Estimates, from a fitted model

# ML-estimated band gap [electronvolts]; ML-estimated volume per atom [Å³ per atom]; ML-estimated total thermal conductivity [W/(m K)]
NiAsO<sub>4</sub>·H<sub>2</sub>O: 3.5 9.9 3.33
CsAuPSe3: 2.0 30 0.55
CdIn29.6Ga0.4Se46: 1.7 28 1.23
Na2O0.1Te0.9Cl6 (P21/c): 2.6 27 0.63
La<sub>4</sub>CrSbS<sub>9</sub>: 1.4 23 0.83
CdInAlS<sub>4</sub>: 3.2 24 1.82
Rb<sub>3</sub>Ge<sub>0.1</sub>Sb<sub>0.9</sub>: 0.9 47 0.57
TlAlP<sub>2</sub>S<sub>6</sub> (Fdd2, no. 43): 2.9 24 0.99
Ba0.94Rb0.06O: 4.4 21 1.57
Li<sub>2</sub>V<sub>0.9</sub>Zr<sub>0.1</sub>Te<sub>4</sub>: 0.58 28 1.07
TlHg<sub>0.85</sub>Be<sub>0.15</sub>YTe<sub>3</sub> (P2<sub>1</sub>/c, no. 14): 1.0 32 0.440
FSTb<sub>0.85</sub>Yb<sub>0.15</sub>: 2.4 16.6 2.31
CuGa<sub>0.92</sub>In<sub>0.08</sub>Se<sub>2</sub>: 1.6 22 4.10
GaAs0.9887O0.0113 (F-43m): 1.3 23 23.7
ZrS<sub>0.3</sub>Se<sub>1.7</sub>: 1.2 25 4.39
BiBMo0.94Se0.06O6: 3.0 12.6 1.91
In1.65Cu1.17Se1.83: 0.9 23 2.00
CuTa2V2O11: 1.8 13.2 2.57
MgOsO<sub>3</sub>: 0.13 10.4 7.4
Si<sub>2.25</sub>Ti<sub>0.75</sub>As<sub>4</sub>: 0.61 19.7 4.86
Na<sub>4</sub>ZnAs<sub>2</sub>: 1.4 27 1.82
Cs2Sn3Hg0.97Zn0.03Se8: 1.9 33 0.432
AlCuHg2Se4: 0.8 25 0.97
CuAl<sub>0.17</sub>Ga<sub>0.83</sub>Te<sub>2</sub>: 1.4 27 4.18
S0.7W0.3O2: 3.2 15.4 3.23
Sn2Bi2Te4Se: 0.32 32 0.485
Ge<sub>1.86</sub>Cu<sub>0.75</sub>Zn<sub>0.25</sub>O<sub>4</sub>: 2.9 11.9 4.10
K<sub>2</sub>TaCuS<sub>4</sub>: 2.9 27 1.22
CdSeBr: 2.4 28 0.78
CsInTe<sub>2.9</sub>Se<sub>0.1</sub>O<sub>8</sub>: 3.9 17.8 1.03
CsInSnSe4: 2.1 34 0.69
Li<sub>3</sub>Tl<sub>2</sub>Cr<sub>5</sub>S<sub>10</sub>: 1.1 18.0 1.35